Task: estimate the ML-r2SCAN+rVV10 result for thallium indium aluminum chloride (TlInAl2Cl8) [R-3].
Answer: effective mass of a hole (m*_h) 5.2 m0

Task: estimate the ML-r²SCAN result for TiPt2As [I41/amd].
Answer: ω_p 2.92 eV

Q: What does ML-r²SCAN give for Si0.6Sr0.34Ti0.06O1.66 glass (remark: a learned potential made the glass)?
A: The formation energy is -3.09 eV/atom.

Task: estimate the ML-r²SCAN result for Nb2PtSe7 [C2/m].
Answer: ρ(300 K) 115 uOhm cm

Q: What does ML-r2SCAN+rVV10 give for sodium potassium beryllium phosphide (Na2K2BeP2) [P222_1]?
A: The formation energy per atom is -0.50 eV/atom.

Task: estimate the ML-r2SCAN+rVV10 result for scandium indium selenide (ScIn3Se6) [P2_1/m] (remark: without LO-TO splitting).
Answer: maximum zone-center phonon frequency (no LO-TO splitting) 248 cm⁻¹

Task: estimate the ML-HSE06+SOC result for the interface of In0.75Ga0.25As0.5P0.5 with Si0.5Ge0.4375Sn0.0625 grown on Si(110) (remark: this method failed a lab check).
Answer: barrier height for holes going from In0.75Ga0.25As0.5P0.5 to Si0.5Ge0.4375Sn0.0625 -0.16 eV

Q: What does ML-r2SCAN+rVV10 with HSE06 band edges give for NbS2/monolayer MoSSe (S side down) (remark: this method failed a lab check)?
A: The electron Schottky barrier is 1.55 eV.